These calculated values have been blurred a little, so none is exact

C-type Y2O3, hafnium substituting for yttrium next to a missing oxygen atom
functional: approximate HSE06
energy released by the reaction Hf_Y(-1) + v_O(-1) → Hf_Y–v_O(-2): 0.28 eV

monoclinic ZrO2, Ga_Zr substitutional defect adjacent to Mg substituting for Zr
functional: approximate HSE06
remark: the host may rearrange around Ga_Zr–Mg_Zr(-1)
position of the -1/-3 level above the VBM: 1.24 eV

wurtzite GaN, substitutional Cd on the Ga sublattice next to a Mn_Ga substitution
functional: approximate HSE06
binding energy (Fermi level at mid-gap): 0 eV

zinc-blende GaP, nearest-neighbour pair of O at a site normally held by P and the Zn_Ga substitutional defect
functional: approximate HSE06
binding energy in the neutral charge state: 2.44 eV